Estimated by a model fitted to DFT

According to estimated HSE06, a single Sr atom replacing Al directly beside a single Li atom replacing Al in corundum (Al2O3) has a binding energy (positive if they attract) (Li_Al(0) + Sr_Al(-1) → Li_Al–Sr_Al(-1)) of 1.55 eV.
At the ML-predicted HSE06 level, the Cr_i-K_i complex in 4H-SiC shows a binding energy when E_F lies at the conduction band's bottom of 0.98 eV.
According to surrogate HSE06, B on Hf's site next to F on O's site in monoclinic HfO2 (space group P21/c) has a neutral complex dissociation energy of 5.4 eV.